# Properties predicted by machine learning for possibly hypothetical materials

monoclinic LiCa$_{2}$LaSe$_{4}$ [P2/m, #10] | ML-r²SCAN+rVV10 | effective hole mass 1.13 m0
Hg2Zn2O2(SO4)2·H2O [Pbcm] | ML-r2SCAN meta-GGA | effective hole mass 3.4 m0
monoclinic CaTiW(PO$_{4}$)$_{3}$ [Cc, #9] | ML-r²SCAN+U+rVV10 | effective hole mass 15.2 m0
cubic Ni$_{2}$MoO$_{4}$ [Fd$\bar{3}$m, #227] | ML-r²SCAN+U | effective hole mass 3.7 m0
cubic Cs$_{2}$KTlCl$_{6}$ [Fm$\bar{3}$m, #225] | ML-r²SCAN+rVV10 | effective hole mass 2.94 m0
monoclinic CaSc$_{2}$ZrN$_{4}$ [P2/m, #10] | ML-r2SCAN meta-GGA | effective hole mass 0.50 m0
triclinic C$_{15}$H$_{19}$NO$_{5}$ [P$\bar{1}$, #2] | ML-r²SCAN+rVV10 | effective hole mass 10.5 m0
trigonal CsRb$_{2}$Cl$_{3}$ [P$\bar{3}$m1, #164] | ML-r²SCAN+rVV10 | effective hole mass 4.9 m0